Estimated by a model fitted to DFT

- 4H-SiC, K_i defect next to the F_i defect: ML-predicted HSE06 complex binding energy with E_F at mid-gap 0.88 eV
- baddeleyite-type HfO2, Fe replacing a Hf atom beside C on the O site: ML-HSE06 (remark: shallow levels aren't counted) ε(+4/+2) − E_V 2.23 eV
- C, Re(C) diffusing via V(C) carrying total charge +2, diamond-cubic: ML-estimated r2SCAN migration barrier 8.34 eV
- α-quartz SiO2, nearest-neighbor pair of an O_i interstitial and Al on the Si site: ML-predicted HSE06 (remark: shallow levels aren't counted) (0/-1) level measured from the valence band maximum 2.78 eV
- monoclinic ZrO2 (space group P21/c), Mo on Zr's site next to a vacancy of Zr: ML-HSE06 (remark: shallow levels aren't counted) transition level below conduction band (-2/-3) 1.51 eV
- GeO2, Co_i carrying total charge +3, α-quartz: ML-r2SCAN migration barrier 0.45 eV
- zinc-blende CdTe, empty Te lattice site next to the F_i defect: ML-HSE06 neutral-state association energy 1.67 eV
- rutile SnO2 (space group P42/mnm), Sn on O's site next to interstitial Mn: surrogate HSE06 binding energy associated with Sn_O(0) + Mn_i(+1) → Sn_O–Mn_i(+1) 1.3 eV
- Sc2O3, O-site Cl with an adjacent O vacancy with charge +3, bixbyite: surrogate r2SCAN migration barrier 2 eV
- alpha-Al2O3, lithium replacing an aluminum atom beside a carbon atom occupying an oxygen site: ML-HSE06 (remark: shallow levels aren't counted) +5/+4 level, VBM-referenced 0.39 eV
- hexagonal La2O3 (space group P-3m1), Cd on La's site next to Ga on O's site: surrogate HSE06 (remark: shallow levels aren't counted) 0/-1 level below the conduction band minimum 2.04 eV
- crystalline InGaZnO4, with Ga and Zn ordered in rows, Zn vacancy beside Be substituting for Zn: ML-estimated HSE06 binding energy at E_F = mid-gap 0.17 eV
- LaAlO3 (space group R-3c), Pt migration by the interstitial mechanism, rhombohedral, charge +4: ML-estimated r2SCAN energy barrier for diffusion (excluding formation) 2.83 eV
- Y2O3 (space group Ia-3), Hf_int carrying total charge +2, bixbyite: ML-predicted r2SCAN activation energy for migration 2.01 eV
- zinc-blende SiGe (space group F-43m), complex of antimony replacing a germanium atom and zirconium substituting for silicon, an ordered alloy: estimated HSE06 binding energy (positive if they attract) (Sb_Ge(+1) + Zr_Si(0) + e⁻ → Sb_Ge–Zr_Si(0)) 0.19 eV
- ZrSiO4, Ti in interstitial configuration [0], zircon-type: estimated r2SCAN diffusion barrier 0.69 eV
- WS2 (space group P63/mmc), migration of interstitial Cr, bulk 2H, charge +2: ML-estimated HSE06 migration energy 1.08 eV
- 2H-MoS2 (space group P63/mmc), Mn_Mo-H_i pair: estimated HSE06 binding energy of the 0 complex 0.88 eV
- zinc-blende InP, O on P's site next to interstitial Cl: surrogate HSE06 (remark: shallow levels aren't counted) ε(+2/0) referenced to the valence band edge 0.31 eV
- zircon-type HfSiO4, interstitial vanadium atom neighboring an interstitial Na atom: surrogate HSE06 binding energy (positive if they attract) (Na_i(+1) + vanadium_i(-1) → Na_i–vanadium_i(0)) 1.12 eV
- CaF2 (space group Fm-3m), Ca substituting for F paired with Ti on the Ca site: ML-predicted HSE06 (remark: shallow levels aren't counted) transition level below conduction band (+3/+2) 5.25 eV
- anatase TiO2 (space group I41/amd), Be_Ti substitution paired with a F_O substitution: surrogate HSE06 binding energy of the pair in charge state +2 0.34 eV
- α-Ge, Te_Ge-Cu_i pair: ML-HSE06 binding energy (positive if they attract) (Te_Ge(+2) + Cu_i(+1) + 2 e⁻ → Te_Ge–Cu_i(+1)) 0.01 eV
- c-In2O3, single S atom replacing O directly beside one N atom in an interstitial position: ML-predicted HSE06 (remark: shallow levels aren't counted) thermodynamic charge transition level (+1/-1) from the valence band 2.24 eV